Approximate values: calculated results with some random noise added.

The per-defect segregation energy obtained with approximate r²SCAN for a Σ5(310) grain boundary in Co, second form, with H in hole 1 and Si in hole 2 and Si in hole 3 and F for its roomy atom is about -0.8 eV.
The entry for Mn migration by the interstitial mechanism in GeO2 (P3121, α-quartz, charge +2, unpaired electrons: 5) records the approximate r²SCAN upper bound on the 3D migration barrier as 1.91 eV.
The approximate r²SCAN number for the minimum computed energy of the pair at 4.71 Å relative to the pair at its shortest separation (total charge +2) of the As_Ge–P_Ge center in diamond-cubic germanium (Fd-3m) is -0.42 eV.
The approximate r²SCAN result for the vacancy formation energy (VFE) of migration of the Si_Au–V_Au pair in Au (gold) (Fm-3m, fcc) is 0.11 eV.
Using approximate HSE06, we find that the E_bind for neutral pair from neutral constituents (energy cost of separating the pair) for the Ge_Si–H_i center in beta-silicon nitride (P63/m) is about -0.1 eV.
If you need the E_bind for C_Ga (q = +1) + C_N (q = 0) ⇌ (C_Ga-C_N) (q = +1) (energy cost of separating the pair) for the C_Ga–C_N center in wurtzite gallium nitride (P63mc), approximate r²SCAN gives 1.5 eV.
Turning to the Hf_In–Mg_Zn center in InGaZnO4 (IGZO) (P2/m, an ordered alloy), the approximate HSE06 E_bind for neutral pair from neutral constituents (energy cost of separating the pair) amounts to 0.71 eV.
The (0 0 1) in-plane migration barrier obtained with approximate r²SCAN for Ar_i migration in WSe2 (tungsten diselenide) (P63/mmc, bulk 2H, q=0) (remark: r2SCAN's barrier changed by -0.32 eV from the smaller supercell to the larger, so it may not be converged in the cell's size) is 1.7 eV.
According to approximate r²SCAN, the migration barrier for 3D diffusion for B_i migration in Ta (tantalum) (Im-3m, bcc) equals 0.78 eV.
The impurity energy at the interface relative to the Si interior obtained with approximate r²SCAN for the GaP/Si(001) heterojunction with Mg replacing an interfacial Si atom (0.84×10¹⁴ per cm²) is -1.82 eV.
What does approximate HSE06 + SOC give for the valence band discontinuity ΔE_v (positive if higher in InAs0.6875P0.3125) of the InAs0.6875P0.3125/InP interface on InP(001)? about 0.41 eV.
For the minimum computed energy of the pair at 4.45 Å relative to the pair at its shortest separation (total charge +1) for the N_O–W_Hf center in HfZrO4 (HZO) (Pc, an ordered alloy) (remark: a level of N_O–W_Hf may be missing), the approximate r²SCAN value is about 1.28 eV.
According to approximate HSE06, the (1 0 0) in-plane migration barrier for migration of the Sr_Hf–V_Hf pair in HfO2 (hafnium oxide) (P21/c, monoclinic, q=-6) (remark: The guest and the vacancy have formal charges of one sign, so they may repel, and be kept together only by the definition) equals 3.41 eV.
Approximate HSE06 + SOC predicts the conduction band discontinuity ΔE_c (positive if higher in Al0.9375Ga0.0625As) for the Al0.5Ga0.5As/Al0.9375Ga0.0625As interface on In0.5Ga0.5P(001) to be about -0.29 eV.
The value we adopt for the approximate r²SCAN site energy inside Si0.75Ge0.25 with respect to that inside Si of interstitial oxygen at the interface of Si0.75Ge0.25 grown on (110)-oriented silicon (1.19×10¹⁴ per cm²) (remark: the alloy is an ordered stand-in) is about -0.13 eV.
